These calculated values have been blurred a little, so none is exact.

The binding energy (positive if they attract) (C_Si(-1) + Ti_Si(-1) → C_Si–Ti_Si(-2)) for C on Si's site next to Ti on Si's site in β-Si3N4 (P63/m), according to approximate PBE0, is 0.78 eV.
Result for the complex formed by a gallium vacancy and nitrogen substituting for oxygen (VGa–NO) in β-Ga2O3 (#12) (remark: N_O–v_Ga(-4) may not be converged; N_O–v_Ga can rearrange into a lower defect; v_Ga can rearrange into a lower defect), approximate hybrid DFT (HSE06) level, binding energy (positive if they attract) (Fermi level at the conduction band's bottom): -1.3 eV.
For a system consisting of the complex formed by magnesium substituting for aluminum and magnesium substituting for aluminum (MgAl–MgAl) in rhombohedral LaAlO3, the approximate hybrid DFT (HSE06) binding energy (positive if they attract) (Fermi level at mid-gap) is -0.1 eV.
According to approximate hybrid DFT (HSE06), the binding energy (positive if they attract) (Li_Be(-1) + v_Be(-1) → Li_Be–v_Be(-2)) for the complex formed by a beryllium vacancy and lithium substituting for beryllium (VBe–LiBe) in wurtzite BeO (#186) (remark: Li_Be–v_Be can rearrange into a lower defect) equals about -0.6 eV.
Within the approximate DFT (r2SCAN) approximation, the binding energy (positive if they attract) (Mg_Hf(-2) + W_Hf(0) → Mg_Hf–W_Hf(-2)) for Mg on Hf's site next to W on Hf's site in monoclinic HfO2 (P21/c) takes the value 0.36 eV.
